Machine-learning estimates, not calculations

Formula, Theory, Work of separation [J/m^2]
tetragonal molybdenum disilicide (110) on tetragonal tungsten monoboride (001), ML-predicted r2SCAN+rVV10, 4.09
cubic YbHg(100) on tetragonal Mo5Ge3(100), ML-predicted r2SCAN+rVV10, 2.55
hexagonal aluminum diboride (0001) on B2 TiRe(110), ML-predicted r2SCAN+rVV10, 5.39
orthorhombic AlInN2(010) [wurtzite (10-10)] on orthorhombic barium metasilicate (001), ML-predicted r2SCAN+rVV10, 1.41